Estimates, from a fitted model

Columns: ML-estimated highest optical phonon frequency [THz]; ML-estimated isotropic shear modulus [GPa]
Rb2V4Co3O14 | 28.4 27
Na2Se5 | 7.57 9
InGaHgSe4 | 7.58 19
NdBaGeH | 21.1 27
Ca0.47Sr0.53CuO2 (P4/mmm) | 17.5 69
BaPBiO5 | 31.7 30
LiMg3V3O11 | 28.9 51
AgTe2 | 4.80 16
TaN0.7695B0.0405O0.13 | 22.3 150
ZrNiN2 | 19.7 120
Cr(BrO3)3 | 28.8 12
MnNGe | 18.4 73
PbTe2 | 4.62 18
Cr2Ni15S15 | 11.4 52
Sr11C2N10 | 51.3 22
Hg0.6Mg0.4O | 20.5 30